Estimates from a network trained on simulations for materials that may not exist (not first-principles results):

Calculations on yttrium in molybdenum at 450 K with ML-DFT-r2SCAN yield a grain boundary segregation free energy of -1.5 eV. Calculations on oxygen in copper at 750 K with ML-DFT-r2SCAN yield a grain boundary segregation free energy of -0.8 eV. With ML-DFT-r2SCAN, we obtain for potassium in tungsten at 500 K a grain boundary segregation free energy of -2.7 eV. With ML-DFT-r2SCAN, we obtain for manganese in copper at 850 K a grain boundary segregation free energy of -0.2 eV.